Approximate values from a learned model for possibly hypothetical materials (not simulated directly).

When Ag on Cs's site in Cs3LaAc2Te6 in C2/m is calculated with ML-HSE06 (remark: further charges may be stable), the transition level ε(0/1+) measured from the VBM is 0.19 eV.
We ran ML-r2SCAN on In4 Sn5 Zr1 in P-3 and found that its shear modulus is 15.2 GPa.
When As1 B1 Te1 Zn1 in R3m is calculated with ML-r2SCAN, the shear modulus is 49 GPa.
We ran ML-r2SCAN on Nd1 Sb13 Zr16 in P6_3/mcm and found that its enthalpy of formation is -0.86 eV per atom.
We ran ML-r2SCAN on La4 O21 Si3 Sr3 Zr3 in P-1 and found that its incompressibility is 126 GPa.
We ran ML-r²SCAN, quasi-harmonic to first order on Ge1 Mn1 Nb4 in I422 and found that its r²SCAN orientation-averaged coefficient of linear thermal expansion at room temperature is 7.2 ppm/°C.
We ran ML-r²SCAN+rVV10 on the (013) face of Ba3 Bi1 O5 in Pmmm and found that its vacuum work function is 2.94 eV.
When amorphous Si80Zr20 oxynitride with 25% N is calculated with ML-r²SCAN+rVV10 (remark: a learned potential made the glass), the energy of formation is -2.53 eV per atom.
When Ba1 Cr1 La1 O4 in I4mm is calculated with ML-r²SCAN+U and HSE06, the electronic dielectric constant is 4.51.
We ran ML-r2SCAN on a crystalline SnC/amorphous ZrO2 gate stack, with 4.5 O/nm² at the interface (remark: a learned potential made the glass) and found that its ideal work of separation with unrelaxed surfaces is 2.90 J/m².
When the (100) face of Ga1 Si3 in Fm-3m is calculated with ML-r2SCAN, the vacuum work function is 4.61 eV.
When Ga1 P2 Sc6 in Immm is calculated with ML-r2SCAN, the shear modulus is 53 GPa.
We ran ML-r²SCANh on Ag1 Mg2 S4 Tl1 in I-42m (remark: without LO-TO splitting) and found that its highest phonon wavenumber at q = 0 (without LO–TO splitting) is 340 1/cm.
When the (111) face of Fe1 O14 P4 V1 in P1 (from the bulk band edges) is calculated with ML-HSE06, the ionization potential (IP) is 9.91 eV.
When the SrGe0.25Sn0.75O3/Ca0.5Pb0.5Sn0.5Ti0.5O3 heterojunction, strained to SrTiO3 (001) is calculated with an ML model of a dielectric-dependent hybrid + SOC (remark: this method failed a lab check), the barrier height for electrons going from SrSn0.75Ge0.25O3 to Ca0.5Pb0.5Sn0.5Ti0.5O3 is 0.95 eV.
We ran an ML model of a learned potential on Sr23.6Si10.5Ti8O52N5.8 glass and found that its mass density ρm is 3.97 g/cm3.